At the ML-r²SCAN+rVV10 level, a neutral Se vacancy in RhPSe in P21 (Se-rich) shows a defect formation energy of 3.6 eV.

According to ML-DFT-r2SCAN, the neutral zirconium vacancy in Ge4Zr5 in I4/mmm (Zr-rich) has a defect formation energy of 2.1 eV.

According to ML-r²SCAN+rVV10, a neutral Se vacancy in Al9In3Sb4Se8 in F222 (Se-rich) has a defect formation energy of 3.4 eV.

According to ML-DFT-r2SCAN, the neutral calcium vacancy in SnIrCa4 in P2_1/c (Ca-rich) has a defect formation energy of 1.7 eV.

According to ML-DFT-r2SCAN, the neutral gallium vacancy in Ca3Ga3Ge2SbO14 in P321 (Ga-rich) has a defect formation energy of 9.4 eV.

At the ML-r²SCAN+rVV10 level, a neutral S vacancy in GdLu3S6 in P21/m (S-rich) shows a defect formation energy of 3.8 eV.

According to ML-DFT-r2SCAN, the neutral palladium vacancy in Pd2MnIr in Fm-3m (Pd-rich) has a defect formation energy of 1.3 eV.

According to ML-DFT-r2SCAN, a neutral Ga vacancy in Ta3Mn4Ga in P4/mmm (Ga-rich) has a defect formation energy of 2.8 eV.

According to ML-DFT-r2SCAN, the neutral oxygen vacancy in GdO(OH) in P2_1/m (O-rich) has a defect formation energy of 4.1 eV.

At the ML-DFT-r2SCAN level, the neutral carbon vacancy in Hf3CN2 in Immm (C-rich) shows a defect formation energy of 2.4 eV.

According to ML-DFT-r2SCAN, a neutral Ga vacancy in Zr5Ga4 in P63/mcm (Ga-rich) has a defect formation energy of 2.3 eV.

According to ML-DFT-r2SCAN, the neutral aluminum vacancy in Ni2Al3 in P-3m1 (Al-rich) has a defect formation energy of 3.2 eV.

According to ML-r²SCAN+U, the neutral oxygen vacancy in SrMgMn(PO4)2 in P-1 (O-rich) has a defect formation energy of 4.8 eV.

According to ML-DFT-r2SCAN, a neutral W vacancy in Lu2WO6 in P2/c (W-rich) has a defect formation energy of 14.8 eV.

According to ML-DFT-r2SCAN, the neutral barium vacancy in BaMoO4 in I4_1/a (Ba-rich) has a defect formation energy of 11.7 eV.

At the ML-DFT-r2SCAN level, the neutral lead vacancy in Tl7Pb5 in Pmm2 (Pb-rich) shows a defect formation energy of 0.4 eV.